Values estimated by a neural network.

AlP(001) contacted by Sn4As3 / ML-DFT (r2SCAN) / interface energy 0.73 J/m2
Nb2Te4O13 (space group P-1, No. 2), neutral V_O, O-rich / ML-DFT (r2SCAN) / E_f 2.87 eV
Sc3Co2Rh (space group P4/m) / ML-DFT (r2SCAN) / bulk resistivity at room temperature 8.5 μΩ cm
InGaP (In fraction 0.25)/ZnSSe (Se fraction 0.625) heterojunction on ZnS0.1875Se0.8125(001) / ML-HSE06+SOC (remark: this method failed a lab check) / conduction band step from In0.25Ga0.75P to ZnS0.375Se0.625 -0.12 eV
amorphous Hf21.4Al16.8O49.4N12.4 / ML-r2SCAN+rVV10 (remark: a learned potential made the glass) / formation energy per atom -3.09 eV per atom
Lu2SiO5(20-1) on cubic C(110) / ML-r2SCAN+rVV10 with HSE06 band edges / valence band step from C to Lu2SiO5 -1.80 eV
GaP(001) contacted by HfZn2 / ML-DFT (r2SCAN) / interface energy 0.24 J/m2
Ca2MgO3 (space group P-3m1) / ML-hybrid DFT (HSE06) / estimated band-gap energy 5.69 eV
GaN(0001) contacted by Ni3Al / ML-DFT (r2SCAN) / interface energy 1.68 J/m2
TlVO3 (thallium metavanadate) (space group R-3, No. 148) / ML-r2SCAN+rVV10 (remark: without LO-TO splitting) / top zone-centre optical mode 804 1/cm
Bi2Ti2O7 (bismuth pyrotitanate) (space group Cmc2_1, No. 36), (110) surface, from the bulk band edges / ML-DFT (r2SCAN) / ionization potential (IP) 6.35 eV
MgTe2 (magnesium ditelluride) (space group Pa-3, No. 205), N_Te / ML-hybrid DFT (HSE06) (remark: further charges may be stable) / acceptor ionization energy (0/1-) 0.06 eV